A fitted model's guesses for materials that may not exist:

Tl4Al2Se5 (P21/c) was studied in ML-HSE06+D3, where its predicted E_gap equals 1.95 eV.
amorphous Zr34Ba27Y22Cr17 oxide was studied in ML-r²SCAN with HSE06's shift (remark: a learned potential made the glass; this method failed a lab check), where its predicted Tauc-plot optical bandgap equals 4.09 eV.
amorphous Ti79N21 was studied in ML-DFT (r2SCAN) (remark: a learned potential made the glass), where its density equals 4.69 g/cm3.
Sr3As2O7 (P4_2/n, no. 86) was studied in ML-r²SCAN+U, where its effective mass of a hole (m*h) equals 4.2 m_0.
Within ML-DFT (r2SCAN), Ba2SrO(O2)2 (I4/mmm) is found to have a total (electronic + ionic) dielectric constant of 27.4.
Within ML-DFT (r2SCAN), ordered Sr1.5Ca1.5WN4 (P2_12_12_1, no. 19) is found to have an effective mass of a hole (m*h) of 9.7 m_0.
Within ML-DFT (r2SCAN), SnPbCo6 (C2/m, no. 12) is found to have a predicted E_gap of 0.00 eV.
Ag2Mg3Ge3Te4S12 (Pmn2_1, no. 31) was studied in ML-DFT (r2SCAN), where its total (electronic + ionic) dielectric constant equals 10.6.
Within ML-DFT (r2SCAN), Pt5NiMn4 (Pmmm, no. 47) is found to have a bulk modulus B0 of 187 GPa.
Ir2Sr4Ba (Ima2, no. 46) was studied in ML-DFT (r2SCAN), where its E_form equals -0.14 eV per atom.
Within ML-DFT (r2SCAN), Na6Mg2Zn2Pb3O10 (C2/c) is found to have an E_form of -1.71 eV per atom.
Ba2Nb5O9(001) with a Ba3P2O8(0001) overlayer was studied in ML-r²SCAN+rVV10 (remark: this method failed a lab check), where its ideal work of separation (W_sep) equals 0.96 J/m2.
The H_i defect in ordered Hg0.5Cd0.5S (Pmn2_1, no. 31) was studied in ML-DD-RSH-CAM (remark: further charges may be stable), where its (0/+) charge transition level above the VBM equals 1.56 eV.
Within ML-DFT (r2SCAN), CuZrMg2SiSb2 (P4/nmm, no. 129) is found to have an electrical resistivity at 300 K of 26.0 micro-ohm cm.
a TiC/3C-SiC(110) stack was studied in ML-DFT (r2SCAN), where its energy per unit interface area equals 2.25 J/m2.
Within ML-r²SCAN with hybrid band edges, amorphous Ge0.7Sn0.3O2 on GaN (remark: a learned potential made the glass; this method failed a lab check) is found to have a CBO (Ge0.7Sn0.3O2 relative to GaN) of -0.15 eV.
Within ML-DFT (r2SCAN), amorphous In62Y38 oxide (remark: a learned potential made the glass) is found to have an energy of formation (E_form) of -2.46 eV per atom.
a crystalline V3MoC4/HfO2 gate stack was studied in ML-DFT (r2SCAN) (remark: a learned potential made the glass), where its ideal work of separation with unrelaxed surfaces equals 1.24 J/m2.
Within ML-r²SCAN+rVV10 with HSE06 band edges, the lithiophosphate-type Li3PO4(010)/Ir(111) interface is found to have an electron Schottky barrier of 4.75 eV.
Within ML-r²SCAN+rVV10, Mg3Sb2(10-11) with a cubic CdS(110) overlayer (remark: this method failed a lab check) is found to have an ideal work of separation (W_sep) of 0.70 J/m2.
Within ML-hybrid DFT (HSE06), SnAl2CdAs4 (I-42m, no. 121) is found to have a predicted E_gap of 1.48 eV.
Within ML-r²SCAN+rVV10, melt-quenched amorphous BiTaOx (Bi:Ta = 68:32) (remark: a learned potential made the glass) is found to have a formation energy relative to the pure elements of -2.03 eV per atom.
Within ML-DFT (r2SCAN), CrMgBa2O6 (Fm-3m, no. 225) is found to have a CBM effective mass of 1.86 m_0.
InAu2Y2 (P4/mbm, no. 127) was studied in ML-DFT (r2SCAN), where its E_form equals -0.91 eV per atom.